Machine-learning estimates, not calculations

YPt2(110) [Fd-3m]/ZrB12(100) [Fm-3m] stack by surrogate r2SCAN+rVV10 → work of separation 3.17 J m-2